# A fitted model's guesses for materials that may not exist

ML-HSE06 on a learned potential's paths run on monoclinic Sr₂PdO₃ (C2/c), oxygen vacancy hopping, ion charge: -2, path: the easiest finished: migration energy barrier = 0.9 eV
ML-r2SCAN run on Al2Ni2O5 (Pbam), neutral O vacancy, O-rich finished: formation enthalpy = 5.4 eV